Estimates, from a fitted model

Columns: ML-estimated lattice contribution to the thermal conductivity [W/(m K)]; ML-estimated θ_D [K]
Cd$_9$HfSe$_{26}$Sm$_6$Sn$_3$: 0.86 200
Yb5In2Bi6: 1.40 140
AlAs$_6$Os: 6.1 360
SiSbS3: 2.00 230
ONiIr: 16.6 350
Cs2BaGe3Se8: 0.457 150
CuNiO$_6$: 14.7 380
K$_3$Nd$_3$P$_4$O$_{16}$: 1.67 420
KIn$_3$S$_5$: 1.53 220
cubic In$_{0.1}$Ga$_{0.9}$As (F-43m, #216): 16.5 330
Nb0.86CoBi0.06Sb0.94: 4.07 360
cubic LuBiAg (F-43m, #216): 1.95 180
RbCd$_4$In$_5$Te$_{12}$: 0.81 140
EuCu$_2$Te$_2$: 1.24 180
Mn$_5$Sn$_{0.87}$B$_2$P$_{0.13}$: 8.3 490
Rb$_2$Na$_3$Nd$_5$Cd$_3$Te$_{13}$: 0.80 160